Compound	Symmetry	Method	Remark	Result
Hf-Si-B-Al-O glass (cation ratio Hf:Si:B:Al = 46:30:17:7)	-	ML-r²SCAN+rVV10	a learned potential made the glass	E 94 GPa
trigonal Ca2VO3(01-12)	P-3m1	ML-r²SCAN+rVV10	-	E_surf 1.1 J/m2